All results below come from a machine-learned surrogate that estimates what the named method would give; none is a calculation or measurement. Some random noise has been added.

Using ML-r2SCAN, we find that the relaxed work of separation (impurity left on the energetically preferred surface) for the interface between indium(101) and zirconium disilicide (001) (C49 type) containing 6.4 S atoms per square nanometre (remark: not checked against measurements) is 0.4 J m⁻².
ML-r²SCAN+rVV10 | ruthenium(0001) on molybdenum dioxide (100) (tugarinovite type) with 9.7 atoms/nm² of F where the two meet (remark: this method has passed no lab check, and failed one on pairs that react) | relaxed work of separation (cost per unit area of detaching the film, with the impurity on the more favourable face) | 1.33 J m⁻²
The predicted relaxed separation work for a layer of palladium(111) on a substrate of PtCoO2(11-20) (delafossite type) with 6.1 Mg atoms per square nanometre sandwiched between them (remark: this method has passed no lab check, and failed one on pairs that react), using ML-r²SCAN+rVV10, is 2.96 J m⁻².
Question: For the platinum(001)/lanthanum oxyorthosilicate (100) (X1 oxyorthosilicate type) interface with 3.8e14 atoms/cm² of S (remark: this method failed a lab check: a work of adhesion's change between two substrates), what is the separation energy per unit area (after relaxation, impurity kept on the side that minimizes the energy) in ML-r²SCAN+rVV10? Answer: 0.7 J m⁻².
The ML-r2SCAN data give the work of adhesion (energy per area to part the interface into relaxed surfaces, leaving the impurity where the energy is lower) for an overlayer of antimony(0001) on TaN-terminated tantalum nitride (11-21) (ε-TaN structure) with Mn at a dose of 7.9e14 cm^-2 at the buried interface (remark: not checked against measurements) as about 2.56 J m⁻².
The ML-r²SCAN+rVV10 functional places the relaxed work of separation (impurity left on the energetically preferred surface) for platinum(111) on hafnium oxide (001) (baddeleyite structure) with C at a dose of 1.3e15 cm^-2 between them (remark: this method failed a lab check: a work of adhesion's change between two substrates) at 1.3 J m⁻².
In this work, the relaxed work of adhesion for the silver(001)/hafnium monosilicide (111) (FeB type) boundary decorated with a sheet density of 1.0e15 Zr atoms per cm² (remark: not checked against measurements) at the ML-r2SCAN level is 2.27 J m⁻².
